{"formula": "zirconium silicon telluride–monolayer gallium(II) sulfide interface", "xc": "ML-r2SCAN+rVV10 with HSE06 band edges", "remark": "this method failed a lab check", "Schottky barrier Φn [eV]": 1.33}
{"formula": "zirconium silicon telluride–monolayer tungsten diselenide interface", "xc": "ML-r2SCAN+rVV10 with HSE06 band edges", "remark": "this method failed a lab check", "Schottky barrier Φn [eV]": 1.43}
{"formula": "bismuth(0001)–monolayer MoSi2N4 interface", "xc": "ML-r2SCAN+rVV10 with HSE06 band edges", "remark": "this method failed a lab check", "Schottky barrier Φn [eV]": 0.30}
{"formula": "tin(100)–monolayer platinum diselenide interface", "xc": "ML-r2SCAN+rVV10 with HSE06 band edges", "remark": "this method failed a lab check", "Schottky barrier Φn [eV]": 0.71}
{"formula": "monolayer PdS2 on NbSe2", "xc": "ML-r2SCAN+rVV10 with HSE06 band edges", "remark": "this method failed a lab check", "Schottky barrier Φn [eV]": 1.49}
{"formula": "monolayer MoSe2 on Tl(0001)", "xc": "ML-r2SCAN+rVV10 with HSE06 band edges", "remark": "this method failed a lab check", "Schottky barrier Φn [eV]": 0.36}
{"formula": "cobalt disilicide (111)–monolayer germanium selenide interface", "xc": "ML-r2SCAN+rVV10 with HSE06 band edges", "remark": "this method failed a lab check", "Schottky barrier Φn [eV]": 1.16}
{"formula": "titanium ditelluride–monolayer indium monoselenide interface", "xc": "ML-r2SCAN+rVV10 with HSE06 band edges", "remark": "this method failed a lab check", "Schottky barrier Φn [eV]": 0.92}